Provenance: each value below was estimated by a machine-learned model emulating the named method, and none was calculated or measured. Some random noise has been added.

For a system consisting of an interface between Ga (α-gallium) and SiGe(001) containing the Hf_i defect (remark: an idealized interface), the ML-DFT-r2SCAN interfacial segregation energy is about -3.2 eV.
Applied to P on the Si sublattice at the ScIn3/Si(001) interface (remark: an idealized interface), ML-DFT-r2SCAN gives the interface segregation energy (referenced to the dopant inside the semiconductor, negative if the best interface site attracts it) as -0.66 eV.
The short answer is that the ML-DFT-r2SCAN bulk-to-interface segregation energy for a single Co interstitial at the junction of Er5Si3 (Mn5Si3 type) and Ge(111) (remark: an idealized interface) is -1.9 eV.
As for the Zr_i defect located at the Si(001)/Sn boundary (remark: an idealized interface), the dopant segregation energy (best interface site relative to the semiconductor interior, negative if the interface is preferred) with ML-DFT-r2SCAN comes out at -1.3 eV.
The ML-DFT-r2SCAN prediction for the segregation energy (final minus initial energy as the dopant leaves the semiconductor interior for the best interface site) of the Hf interstitial at the interface that Si(001) forms with Ta0.7Ga0.3O2.2 (remark: an idealized interface; a learned potential made the glass) is about -0.4 eV.
In ML-DFT-r2SCAN, the dopant segregation energy (positive if the dopant prefers the semiconductor interior to every interface site) associated with interstitial Nb at an interface site in the HfSi (FeB type)/SiGe(110) stack (remark: an idealized interface) is -2.7 eV.
Applied to an interface between ErBi (relaxed from COD 1539423) and Si(111) containing the Nb interstitial (remark: an idealized interface), ML-DFT-r2SCAN gives the segregation energy (energy change on moving the dopant from inside the semiconductor to its most stable interface site) as -1.8 eV.
Here the segregation energy for interstitial Zr at the interface between LaCu2 and Ge(110) (remark: an idealized interface) is given by ML-DFT-r2SCAN as about -2.4 eV.
